Approximate values from a learned model:

Crystal & Symmetry & Functional & Wavelength of the dip in reflectivity [nm] \\
\hline
Pu2(CN2)N2 & P-3m1, #164 & ML-DFT (r2SCAN) & 539 \\
ZrCrPdGe & F-43m, #216 & ML-DFT (r2SCAN) & 505 \\
Sr3Mg3PdZn2 & P-62m, #189 & ML-DFT (r2SCAN) & 446 \\
Ta2PdZn16 & R3m & ML-DFT (r2SCAN) & 510 \\
Ca2Mg2Ga4CuPd7 & Amm2 & ML-DFT (r2SCAN) & 440 \\
SrCo2GeC & Cmcm, #63 & ML-DFT (r2SCAN) & 528 \\
ScYZn4 & I-4m2, #119 & ML-DFT (r2SCAN) & 437 \\
ScTi4Nb3In3TeC4 & P3m1, #156 & ML-DFT (r2SCAN) & 505 \\
Nb4Ag5 & I4/mmm, #139 & ML-DFT (r2SCAN) & 466 \\
ScTiPt2Cu2Al2 & Pm & ML-DFT (r2SCAN) & 430 \\
Mg2SrZn & P4mm & ML-DFT (r2SCAN) & 553 \\
Zr3GeTe & P21/m, #11 & ML-r2SCAN+rVV10 & 448 \\
Ba6SrGe3As2Au3 & Amm2 & ML-r2SCAN+rVV10 & 501 \\
Ca2Bi4Sb & I4/mmm, #139 & ML-r2SCAN+rVV10 & 435 \\
BaAuY2Sn & Imm2, #44 & ML-DFT (r2SCAN) & 534 \\
Y3MgRuIr2In2 & Amm2 & ML-DFT (r2SCAN) & 520 \\